Predictions of a model fitted to DFT for known or invented materials.

GaSiO₂N [No. 12], (111) face by ML-r2SCAN meta-GGA → γ_surf 1.36 J m⁻²
Pd on GaAs(001) by ML-r2SCAN meta-GGA → γ_int -1.26 J m⁻²
C15H12O4 [P21], O vacancy by ML-r2SCAN with HSE06 band edges (remark: further charges may be stable) → (+/0) charge transition level above the VBM 0.49 eV
Ba₂₃.₇Zr₁₃.₃W₃.₂O₅₉.₈ glass by ML-r2SCAN+rVV10 (remark: a learned potential made the glass) → modulus of elasticity 52.8 GPa
Si₁₉.₇Mg₉.₁Ga₉.₁O₆₂.₁ glass by ML-r2SCAN+rVV10 (remark: a learned potential made the glass) → E_form -2.73 eV atom⁻¹
interface of AlGaN (12.5% Al) with InGaN (18.75% In) grown on GaN(0001) by ML-HSE06 with spin–orbit coupling (remark: this method failed a lab check) → conduction band discontinuity ΔEc (positive if higher in In₀.₁₈₇₅Ga₀.₈₁₂₅N) -0.67 eV
Hf₃In₂N₂ [No. 12] by ML-r2SCAN meta-GGA → formation enthalpy -1.13 eV atom⁻¹
Cs₁₅K₁₄Te₁₄Pt₇Cl₁₅ [No. 55] by ML-r2SCAN+rVV10 → formation enthalpy -1.54 eV atom⁻¹
Sr₂Co₄Ga₃Sb [No. 115] by ML-r2SCAN meta-GGA → G 38.2 GPa
CaGaGe [No. 156] by ML-r2SCAN meta-GGA → G 38.6 GPa
YLa₁₅Sb₁₆S₆₄ [No. 5] by ML-HSE06 hybrid DFT → predicted energy band gap 2.20 eV
PuTiV₂P₂O₁₄ [No. 2], neutral vanadium monovacancy, V-rich by ML-r2SCAN meta-GGA → ΔEf 12.36 eV
NiV₄O₁₁ [No. 8], (100) face by ML-r2SCAN meta-GGA → γ_surf 0.47 J m⁻²
Sn2SiSe4 [Pm] by ML-r2SCAN+rVV10 → bulk modulus B0 22.7 GPa
Pnma YAlO3(100) on R-3c NdAlO3(11-20) by ML-r2SCAN+rVV10 with HSE06 band edges (remark: 4f levels left out) → valence band discontinuity ΔEv (positive if higher in YAlO₃) -0.41 eV
interface of barium titanate with Na₀.₅Ag₀.₅SbO₃ grown on Ba₀.₅Pb₀.₅GeO₃(001) by an ML model of a dielectric-dependent hybrid with spin–orbit coupling (remark: this method failed a lab check) → conduction band discontinuity ΔEc (positive if higher in Na₀.₅Ag₀.₅SbO₃) -1.37 eV
Zn2FeInO5 [P63/mmc] by ML-r2SCAN+U → G 57 GPa
Y₁₁BiTe₂Se₆ [No. 42] by ML-r2SCAN meta-GGA → resistivity ρ at 300 K 97 uOhm cm
Mg3Au3In [R3] by ML-r2SCAN, from the Fermi surface → mean plasma frequency 5.28 eV
Lu3H3SeS2O15 [P21/c] by ML-r2SCAN meta-GGA → electron effective mass 2.32 mₑ
Ba2Cu [I4/mmm] by ML-r2SCAN meta-GGA → G 8.8 GPa
Zr₁₅SbO₃₂ [No. 23], (001) face by ML-r2SCAN meta-GGA → γ_surf 1.32 J m⁻²
Sn₃P₄ [No. 215] by ML-r2SCAN meta-GGA → electronic dielectric permittivity εel (r2SCAN meta-GGA) 12.4
TiAl(101) on BaF2(110) (fluorite structure) by ML-r2SCAN+rVV10 with HSE06 band edges → electron Schottky barrier 2.37 eV